trigonal Rb₂Sc₃AgW₆O₂₄ (space group P3̄m1)
functional: ML-DFT-r2SCAN
electronic dielectric constant: 3.33